Estimates, from a fitted model

For each compound: ML-estimated enthalpy of formation [eV/atom]; ML-estimated coefficient of thermal conductivity [W/(cm K)]
CoMnMoO₆ = -1.78 0.0285
CsORb = -1.21 0.0103
Li2IrS3 = -0.95 0.0360
F₂Mn₂O₄S = -2.20 0.0178
RbKO (P4/nmm) = -1.24 0.0146
B₃Y = -0.62 0.356
BiS0.3Se0.7I = -0.37 0.0058
Sr(SbF6)F (P-1) = -3.04 0.0151
H₄HoNO₈S₂ = -1.65 0.0126
AlHg₃Li₃Ni₂ = -0.27 0.52
AuI₃ = -0.06 0.0071
Hg₂Si₁₁ = 0.06 0.143
Cl₂Te = -0.51 0.0122
AgFe₃Sn₂ = 0.03 0.108
Hg₃Pr = -0.48 0.151
Ge₂Os = -0.10 0.061
HNZn = -0.26 0.107
La2PCl3 = -2.42 0.0123
Cd₂Lu = -0.33 0.335
Cl₁₅Na₂ScTa₂ = -1.81 0.0078
Cl₂₄Cs₈NaPrTi₃ = -2.18 0.00452
HfTl2S3 = -1.11 0.0078
Li₂N₂ = -0.33 0.265
Fe10Si3O16 (R-3m) = -2.03 0.0324
Ga₃Mg = -0.12 0.459
Al3Nb2 = -0.40 0.149
Ca₂N₃Ta = -1.42 0.0485
Cu2Ni3Br4Cl6 = -0.81 0.0192
CdO₄Sc₂ = -3.20 0.072
S₂Tb = -1.97 0.0242
K2La2Te3O10 = -2.19 0.0124
Ni₃Pb = -0.01 0.230